ML-r2SCAN meta-GGA predicts that Fe4Ir3 [C2/m] has an unscreened Drude plasma frequency ħω_p of 3.99 eV.

ML-r2SCAN meta-GGA gives La3ScSn5PdRh3 [P-4] an unscreened Drude plasma frequency ħω_p of 3.30 eV.

ML-r2SCAN meta-GGA gives Cr2ThGe2 [No. 139] an unscreened Drude plasma frequency ħω_p of 2.45 eV.

ML-r2SCAN meta-GGA predicts that ScTa28Co2Ag [P-3] has an unscreened Drude plasma frequency ħω_p of 3.68 eV.